Estimates for ideal, clean interfaces

According to ML-r2SCAN+rVV10, a MgGeP₂(110) [I4̄2d]/BaCu₂S₂(100) [Pnma] stack has a work of separation per unit area of 1.36 J/m².
According to ML-r2SCAN+rVV10, a TaSi₂(0001) [P6₄22]/Mo₅Si₃(110) [I4/mcm] stack has a work of separation per unit area of 4.48 J/m².
According to ML-r2SCAN+rVV10, a W(110) [Im3̄m]/ScPt₃(110) [Pm3̄m] stack has a work of separation per unit area of 5.23 J/m².
According to ML-r2SCAN+rVV10, a Pt₃Si(101̄) [C2/m]/WS₂(0001) [P6₃/mmc] stack (remark: this method failed a lab check: work of separation) has a work of separation per unit area of 0.59 J/m².
According to ML-r2SCAN+rVV10, a TaTe₂(201̄) [C2/m]/LiC(011) [Immm] stack (remark: this method failed a lab check: work of separation) has a work of separation per unit area of 0.35 J/m².
According to ML-r2SCAN+rVV10, a Mg₂PN₃(100) [Cmc2₁]/MgCN₂(112̄0) [R3̄m] stack has a work of separation per unit area of 0.88 J/m².
At the ML-r2SCAN+rVV10 level, a NiSb₂(010) [Pnnm]/BaWO₄(101) [I4₁/a] stack (remark: this method failed a lab check: work of separation) shows a work of separation per unit area of 0.36 J/m².
According to ML-r2SCAN+rVV10, a MnS(100) [Fm3̄m]/La₃TaO₇(001) [Cmcm] stack has a work of separation per unit area of 1.27 J/m².